orthorhombic AgGa4RhY2 in No. 38 by ML-r2SCAN => shear modulus μ 52 GPa